Crystal & Symmetry & Case & Functional & Specific surface energy [J m-2] \\
\hline
pyrochlore Ho$_{2}$Pb$_{2}$O$_{7}$ & - & (211) facet & ML-DFT-r2SCAN & 1.41 \\
La$_{5}$Y$_{2}$Ca & No. 71 & (100) facet & ML-DFT-PBEsol & 0.80 \\